# Output of a DFT surrogate (not simulated directly)

| formula | functional | remark | density [g/cm³] |
|---|---|---|---|
| amorphous Hf0.5Nb0.2Ta0.18Zr0.12O2.19 | ML-r²SCAN+rVV10 | a learned potential made the glass | 7.6 |
| amorphous Zr61B30Al9 | ML-DFT (r2SCAN) | a learned potential made the glass | 5.9 |
| amorphous B0.66Nb0.34O1.84 | ML-r²SCAN+rVV10 | a learned potential made the glass | 3.0 |
| amorphous In0.39Zn0.34Sn0.2Hf0.07O1.465 | ML-r²SCAN+rVV10 | a learned potential made the glass | 6.7 |
| amorphous Zr0.34Ta0.13Hf0.08N0.45 | ML-DFT (r2SCAN) | a learned potential made the glass | 8.7 |
| amorphous Fe0.81Co0.14B0.05 | ML-DFT (r2SCAN) | a learned potential made the glass | 7.7 |
| amorphous Sb0.45Te0.29Se0.26 | ML-r²SCAN+rVV10 | a learned potential made the glass | 5.6 |
| amorphous Co0.88W0.06B0.06 | ML-DFT (r2SCAN) | a learned potential made the glass | 9.7 |
| amorphous Hf72Zr20Al8 oxide | ML-r²SCAN+rVV10 | a learned potential made the glass | 8.3 |
| amorphous silicon lanthanum calcium oxynitride (La/(Si+La+Ca) = 0.2, Ca/(Si+La+Ca) = 0.07, N/(N+O) = 0.5) | ML-r²SCAN+rVV10 | a learned potential made the glass | 3.7 |
| amorphous Zr0.52Ti0.28Co0.2 | ML-DFT (r2SCAN) | a learned potential made the glass | 6.4 |
| amorphous Zr0.5Zn0.27Al0.23O1.615 | ML-r²SCAN+rVV10 | a learned potential made the glass | 5.0 |
| amorphous Hf79Si12La9 oxide | ML-r²SCAN+rVV10 | a learned potential made the glass | 8.3 |
| amorphous Si0.29Te0.54Se0.17 | ML-r²SCAN+rVV10 | a learned potential made the glass | 4.3 |
| amorphous Sb40Ge25Se32Te3 | ML-r²SCAN+rVV10 | a learned potential made the glass | 5.4 |
| amorphous Si0.82Ca0.14Ge0.04O1.86 | ML-r²SCAN+rVV10 | a learned potential made the glass | 2.4 |
| amorphous Ga0.11Te0.79S0.1 | ML-r²SCAN+rVV10 | a learned potential made the glass | 5.4 |
| amorphous Ti0.4Nb0.37Ca0.23 | ML-DFT (r2SCAN) | a learned potential made the glass | 4.5 |
| amorphous In71Cr29 oxide | ML-r²SCAN+rVV10 | a learned potential made the glass | 6.2 |
| amorphous Al0.7Ti0.3O1.65 | ML-r²SCAN+rVV10 | a learned potential made the glass | 3.4 |
| amorphous Ge0.53S0.47 | ML-r²SCAN+rVV10 | a learned potential made the glass | 3.8 |
| amorphous Hf59Zr41 oxynitride with 13% N | ML-r²SCAN+rVV10 | a learned potential made the glass | 8.0 |
| amorphous In0.05Ge0.44Te0.12Se0.39 | ML-r²SCAN+rVV10 | a learned potential made the glass | 5.1 |
| amorphous In0.48Te0.45Se0.07 | ML-r²SCAN+rVV10 | a learned potential made the glass | 5.8 |